## NbZnBiO$_6$ [P$\bar{4}$2$_1$m], point defect Zn$_{i}$
ML-r2SCAN with HSE06 band edges results
remark: further charges may be stable
transition level above valence band (+1/0): 1.86 eV

## niobium oxynitride [P2$_1$/c], point defect W$_{Nb}$
ML-r2SCAN with HSE06 band edges results
remark: further charges may be stable
transition level above valence band (+1/0): 2.49 eV

## Na2Se [Fm-3m], Br on Se's site
ML-HSE06 hybrid DFT results
remark: further charges may be stable
transition level above valence band (+1/0): 2.99 eV

## Sn$_2$CdCaS$_4$ [P2/m], point defect V$_{S}$
ML-r2SCAN+rVV10 with HSE06 band edges results
remark: further charges may be stable
transition level above valence band (+1/0): 0.42 eV

## BeLiN [P2$_1$/c], point defect Ni$_{Be}$
ML-r2SCAN with HSE06 band edges results
remark: further charges may be stable
transition level above valence band (+1/0): 1.04 eV

## Ca2GeVO6 [P21/c], interstitial O
ML-r2SCAN with HSE06 band edges results
remark: further charges may be stable
transition level above valence band (+1/0): 0.74 eV

## Ti2CuO5 [Pbca], F on O's site
ML-HSE06 hybrid DFT results
remark: further charges may be stable
transition level above valence band (+1/0): 2.81 eV

## ordered Mg$_{0.5}$Zn$_{0.5}$Se [P3m1], point defect Ga$_{Zn}$
ML-r2SCAN+rVV10 with HSE06 band edges results
remark: further charges may be stable
transition level above valence band (+1/0): 2.62 eV